Compound & Space group & System & Theory & Remark & Result \\
\hline
ordered Hg$_{0.5}$Cd$_{0.5}$Te$_{0.5}$Se$_{0.5}$ & R3m & Li atom occupying a Cd lattice site (LiCd) & ML-HSE06 & further charges may be stable & (0/1-) defect level above the top of the valence band 0.02 eV \\
film of Nb$_{2}$Se$_{9}$(001) on GaAs(110), lattice match 3 & - & - & ML-r2SCAN+rVV10 & this method failed a lab check & interface separation energy 0.48 J m⁻² \\